Machine-learning estimates, not calculations

Q: What does estimated r²SCAN+rVV10 give for Bi₁₂SiO₂₀(100) deposited on GeAsSe(001)?
A: The interface separation energy is 0.39 J/m².

Task: estimate the estimated r²SCAN+rVV10 result for NbTe₄(110) deposited on Ti₂InN(10-10).
Answer: interface separation energy 0.98 J/m²